Neural-network predictions for possibly hypothetical materials:

K3Tl2I5 in R-3m, no. 166
functional: ML-r2SCAN+rVV10
predicted smallest direct band-gap energy E_g,dir: 3.7 eV

CuIn2AsTe2 in Imm2, no. 44
functional: ML-HSE06 hybrid DFT
predicted smallest direct band-gap energy E_g,dir: 0.6 eV